# Learned estimates of DFT results for real and hypothetical materials (not simulated directly)

When P-6m2 WN(0001) on Pnma NiSi(001) is calculated with ML-r²SCAN+rVV10 (remark: this method failed a lab check), the interface separation energy is 5.04 J/m².
We ran ML-r²SCAN+rVV10 on the Ru(0001)–Sn-terminated Zr$_{2}$SnC(0001) (211 MAX structure) interface (remark: this method failed a lab check) and found that its work of interfacial separation per unit area is 3.65 J/m².
When RaCd2V2O8 (space group I41/acd) is calculated with ML-r²SCAN+U, the enthalpy of formation is -2.37 eV per atom.
We ran ML-r²SCAN+rVV10 on Ru$_{4}$Si$_{3}$(001) [Pnma] on top of KHgF$_{3}$(100) [Pm$\bar{3}$m] (remark: this method failed a lab check) and found that its interface separation energy is 2.62 J/m².
When Zr3In on AlGaN2(10-10) is calculated with ML-DFT-r2SCAN, the specific interface energy γ$_{i}$ is -1.03 J/m².
We ran ML-DFT-r2SCAN on LuAl2In (space group Fm-3m) and found that its electron-phonon resistivity at 300 K is 10.3 uOhm cm.
We ran ML-r²SCAN+rVV10 on the TiSe$_{2}$/1L ZrS$_{2}$ junction and found that its unrelaxed work of separation W$_{sep}$ is 0.26 J/m².
When amorphous bismuth boron oxide (Bi$_{0.73}$B$_{0.27}$O$_{1.5}$) is calculated with ML-r²SCAN+rVV10 (remark: a learned potential made the glass), the formation energy is -1.62 eV per atom.
When amorphous Ta–Ni–P (43 at.% Ta, 13 at.% Ni and 44 at.% P) is calculated with ML-DFT-r2SCAN (remark: a learned potential made the glass), the mass per unit volume is 10.85 g/cm3.
When TaReGa4 (space group P6422) is calculated with ML-DFT-r2SCAN, the bulk modulus B is 174 GPa.
When the a-Nb$_{0.9}$Sm$_{0.1}$O$_{2.4}$/4H-SiC interface is calculated with ML-r²SCAN with hybrid band edges (remark: a learned potential made the glass; this method failed a lab check; 4f levels left out), the conduction-edge offset (insulator relative to the semiconductor) is -0.19 eV.
When amorphous Al oxynitride with 29% N is calculated with ML-r²SCAN+rVV10 (remark: a learned potential made the glass), the Young's modulus E is 186 GPa.